Surrogate-model predictions

| formula | theory | remark | result |
|---|---|---|---|
| P6$_{3}$/mmc Mg(10$\bar{1}$0)/P6$_{3}$/mmc Hf(10$\bar{1}$1) interface | ML-predicted r2SCAN+rVV10 | - | work of interfacial separation 2.43 J/m2 |
| Pnma NiGe(001)/Pcca BiGaO$_{3}$(001) interface | ML-predicted r2SCAN+rVV10 | this method failed a lab check: work of separation | work of interfacial separation 1.05 J/m2 |
| Pmmn Cu3Al(021) on I41/amd Mo2N(001) | ML-predicted r2SCAN+rVV10 | - | work of interfacial separation 2.85 J/m2 |
| Pm$\bar{3}$n V$_{3}$Sn(100)/P6$_{3}$/mmc TaS$_{2}$(0001) interface | ML-predicted r2SCAN+rVV10 | - | work of interfacial separation 2.26 J/m2 |
| Pm$\bar{3}$m TbHg(100)/I4/mcm Co$_{2}$B(110) interface | ML-predicted r2SCAN+rVV10 | - | work of interfacial separation 4.16 J/m2 |
| I4$_{1}$/amd YSi$_{2}$(001)/Fm$\bar{3}$m Rh(110) interface | ML-predicted r2SCAN+rVV10 | - | work of interfacial separation 5.03 J/m2 |
| R$\bar{3}$m Ba$_{3}$As$_{2}$O$_{8}$(01$\bar{1}$2)/Pnnm PtO$_{2}$(010) interface | ML-predicted r2SCAN+rVV10 | - | work of interfacial separation 1.14 J/m2 |
| Fd$\bar{3}$m ZnAl$_{2}$O$_{4}$(100)/Pnma CsPbBr$_{3}$(010) interface | ML-predicted r2SCAN+rVV10 | - | work of interfacial separation 1.2 J/m2 |
| film of Al(111) on Sn-terminated Zr$_{2}$SnC(0001) | ML-predicted r2SCAN+rVV10 | this method has passed no lab check, and failed one on pairs that react | work of separation (WoS) 1.84 J/m2 |
| film of Cu(001) on B-terminated AlB$_{2}$(0001) | ML-predicted r2SCAN+rVV10 | this method has passed no lab check, and failed one on pairs that react | work of separation (WoS) 3.28 J/m2 |
| Pnma IrSi(101)/Pm$\bar{3}$m Fe$_{4}$N(110) interface | ML-predicted r2SCAN+rVV10 | - | work of interfacial separation 3.49 J/m2 |
| Pm$\bar{3}$m VIr$_{3}$(100)/Fm$\bar{3}$m ThGe(100) interface | ML-predicted r2SCAN+rVV10 | - | work of interfacial separation 4.1 J/m2 |
| I41/amd TaBO4(110) on P21/c ZrO2(110) | ML-predicted r2SCAN+rVV10 | - | work of interfacial separation 1.5 J/m2 |
| Sr(001) on KTaO3(110) (cubic perovskite structure) | ML-predicted r2SCAN+rVV10 | this method failed a lab check: a work of adhesion's change between two substrates | work of separation (WoS) 1.15 J/m2 |
| Fm$\bar{3}$m BaSe(100)/Pnma Ca$_{3}$AsN(100) interface | ML-predicted r2SCAN+rVV10 | - | work of interfacial separation 0.5 J/m2 |
| CuZn(110) on NaF(110) (rock salt structure) | ML-predicted r2SCAN+rVV10 | this method failed a lab check: a work of adhesion's change between two substrates | work of separation (WoS) 0.56 J/m2 |
| Pm$\bar{3}$m K$_{3}$OI(100)/I4$_{1}$/a CaMoO$_{4}$(001) interface | ML-predicted r2SCAN+rVV10 | - | work of interfacial separation 1.18 J/m2 |
| R$\bar{3}$m Bi(0001)/R$\bar{3}$ YI$_{3}$(0001) interface | ML-predicted r2SCAN+rVV10 | this method failed a lab check: work of separation | work of interfacial separation 0.27 J/m2 |
| Fm$\bar{3}$m YH$_{2}$(111)/P$\bar{3}$m1 Ag$_{2}$F(01$\bar{1}$1) interface | ML-predicted r2SCAN+rVV10 | - | work of interfacial separation 2.5 J/m2 |
| Pm$\bar{3}$m LaZn(100)/Fm$\bar{3}$m LiI(100) interface | ML-predicted r2SCAN+rVV10 | this method failed a lab check: work of separation | work of interfacial separation 0.59 J/m2 |
| Pnma TiB(101)/P6/mmm AlB$_{2}$(10$\bar{1}$2) interface | ML-predicted r2SCAN+rVV10 | - | work of interfacial separation 3.97 J/m2 |
| Pnna GeAsSe(001)/Fm$\bar{3}$m PbSe(100) interface | ML-predicted r2SCAN+rVV10 | - | work of interfacial separation 0.3 J/m2 |
| Pm-3m LaCd(100) on P6/mmm NbB2(0001) | ML-predicted r2SCAN+rVV10 | - | work of interfacial separation 3.86 J/m2 |
| film of Al(001) on polar orthorhombic hafnia-type ZrO$_{2}$(210) | ML-predicted r2SCAN+rVV10 | this method failed a lab check: a work of adhesion's change between two substrates | work of separation (WoS) 1.24 J/m2 |
| Pm$\bar{3}$m HoHg(111)/I4/mmm TiH$_{2}$(112) interface | ML-predicted r2SCAN+rVV10 | - | work of interfacial separation 2.19 J/m2 |
| Im$\bar{3}$m Ta(111)/Pnma Sr$_{2}$Ge(100) interface | ML-predicted r2SCAN+rVV10 | this method failed a lab check: work of separation | work of interfacial separation 1.71 J/m2 |
| Fm$\bar{3}$m BaF$_{2}$(111)/I$\bar{4}$2d CuBS$_{2}$(103) interface | ML-predicted r2SCAN+rVV10 | - | work of interfacial separation 0.41 J/m2 |
| P$\bar{3}$1m SrSb$_{2}$O$_{6}$(10$\bar{1}$1)/Cmc2$_{1}$ Si$_{2}$N$_{2}$O(110) interface | ML-predicted r2SCAN+rVV10 | - | work of interfacial separation 1.8 J/m2 |
| P6$_{3}$/mmc ScTe(10$\bar{1}$0)/I$\bar{4}$2d AgInSe$_{2}$(101) interface | ML-predicted r2SCAN+rVV10 | this method failed a lab check: work of separation | work of interfacial separation 0.49 J/m2 |
| Pmmn RuB2(001) on P21/m MoTe2(001) | ML-predicted r2SCAN+rVV10 | - | work of interfacial separation 1.55 J/m2 |
| F$\bar{4}$3m AlP(100)/P4/nmm CaHI(001) interface | ML-predicted r2SCAN+rVV10 | - | work of interfacial separation 0.33 J/m2 |
| Pbam Y$_{4}$C$_{5}$(100)/Pm$\bar{3}$n W(111) interface | ML-predicted r2SCAN+rVV10 | - | work of interfacial separation 2.76 J/m2 |